compound	functional	remark	electron barrier [eV]
interface between Ta2B and InAs(001)	ML-r2SCAN with HSE06 band edges	this method failed a lab check	-0.3
Sc on AlN(0001)	ML-r2SCAN with HSE06 band edges	this method failed a lab check	2.9
interface between LaPt5 and diamond(110)	ML-r2SCAN with HSE06 band edges	this method failed a lab check	4.1
interface between Ni2Si and 3C-SiC(110)	ML-r2SCAN with HSE06 band edges	this method failed a lab check	0.6
interface between PtGe and InGaAs2(110)	ML-r2SCAN with HSE06 band edges	this method failed a lab check	0.0
interface between ScP and AlGaAs2(001)	ML-r2SCAN with HSE06 band edges	this method failed a lab check	1.0
interface between FeB4 and N-terminated diamond(001)	ML-r2SCAN with HSE06 band edges	this method failed a lab check	3.1
interface between Fe and InAlP2(001)	ML-r2SCAN with HSE06 band edges	this method failed a lab check	1.1
interface between Nb3Ge and AlGaN2(000-1)	ML-r2SCAN with HSE06 band edges	this method failed a lab check	1.8
TaRh3 on Si(001), with segregated Pd	ML-r2SCAN with HSE06 band edges	this method failed a lab check	0.7
interface between V3Pd and α-Ga2O3(0001)	ML-r2SCAN with HSE06 band edges	this method failed a lab check	0.3
CaMg2 on GaN(0001)	ML-r2SCAN with HSE06 band edges	this method failed a lab check	0.7
PtTe2 on ZnO(10-10)	ML-r2SCAN with HSE06 band edges	this method failed a lab check	0.5
interface between HfSn and Si(110)	ML-r2SCAN with HSE06 band edges	this method failed a lab check	0.3
interface between Au3Cu and GaSb(110)	ML-r2SCAN with HSE06 band edges	this method failed a lab check	0.4
interface between LaH2 and Cd2SeTe(001)	ML-r2SCAN with HSE06 band edges	this method failed a lab check	-0.4